Properties predicted by machine learning for possibly hypothetical materials (not simulated directly).

compound; space group; system; method; result
Na3SbTeS2; R3c; at 300 K; ML-r2SCAN+rVV10; lattice thermal conductivity without isotope scattering 0.76 W/m-K
Lu6B17N3O30; C2, #5; temperature: 300; ML-r²SCAN; isotopically pure average lattice thermal conductivity at 300 K (r2SCAN, BTE) 4.7 W/m-K
Sn8Se7S; P-1; -; ML-r2SCAN+D4; isotopically pure average lattice thermal conductivity at 300 K (r2SCAN, BTE) 1.55 W/m-K
CaAl12O19; P63mc, #186; at a temperature of 300 K; ML-r²SCAN; lattice thermal conductivity without isotope scattering 3.6 W/m-K
TiSi12C12; P3m1, #156; temperature: 300; ML-r²SCAN; isotopically pure average lattice thermal conductivity at 300 K (r2SCAN, BTE) 199 W/m-K
Rb2SiTeSe2; C2/m; -; ML-r²SCAN; isotopically pure average lattice thermal conductivity at 300 K (r2SCAN, BTE) 0.40 W/m-K
Tm2OS2; P21/c, #14; at a temperature of 300 K; ML-r²SCAN; lattice thermal conductivity without isotope scattering 3.9 W/m-K
IrNi3O2(SeO3)2Cl; Pmmn, #59; at a temperature of 300 K; ML-r2SCAN+rVV10; lattice thermal conductivity without isotope scattering 3.8 W/m-K
AsSN; Cc; temperature: 300; ML-r²SCAN; isotopically pure average lattice thermal conductivity at 300 K (r2SCAN, BTE) 2.99 W/m-K
Al6Cd2HgTe12; I-42m, #121; -; ML-r2SCAN+rVV10; isotopically pure average lattice thermal conductivity at 300 K (r2SCAN, BTE) 1.75 W/m-K
RaNi2O4; Cmmm, #65; temperature: 300; ML-r²SCAN; isotopically pure average lattice thermal conductivity at 300 K (r2SCAN, BTE) 11.2 W/m-K
CsBaCrF6; Pnma, #62; at a temperature of 300 K; ML-r²SCAN; lattice thermal conductivity without isotope scattering 0.89 W/m-K
Cs3FePd2O7; C2/c; at 300 K; ML-r²SCAN; lattice thermal conductivity without isotope scattering 2.27 W/m-K
Zr3TiSe8; P3, #143; at a temperature of 300 K; ML-r2SCAN+rVV10; lattice thermal conductivity without isotope scattering 4.0 W/m-K
RbBO2; R-3c, #167; at a temperature of 300 K; ML-r²SCAN; lattice thermal conductivity without isotope scattering 0.80 W/m-K
IrAsTe; P213, #198; -; ML-r2SCAN+rVV10; isotopically pure average lattice thermal conductivity at 300 K (r2SCAN, BTE) 25.6 W/m-K